## ZrCu2As2O4Se2 [C2/m, no. 12]
ML-r²SCAN results
predicted band-gap energy: 0.96 eV

## Hf4Mg9Ti2Bi6 [Immm, no. 71]
ML-r²SCAN results
predicted band-gap energy: 0.00 eV

## LaMgCo2P2 [P-3m1]
ML-r²SCAN results
predicted band-gap energy: 0.00 eV

## Sc3Ir3GaGe2 [P-62m]
ML-r²SCAN results
predicted band-gap energy: 0.00 eV

## La10SiBiTe2Pd6 [P-1, no. 2]
ML-r²SCAN results
predicted band-gap energy: 0.00 eV

## Ag24S8ClF7 [R3]
ML-r²SCAN results
predicted band-gap energy: 0.72 eV

## FeAlGe2 [Cmce, no. 64]
ML-r²SCAN results
predicted band-gap energy: 0.00 eV

## Y3Ge2Se [Immm, no. 71]
ML-r²SCAN results
predicted band-gap energy: 0.00 eV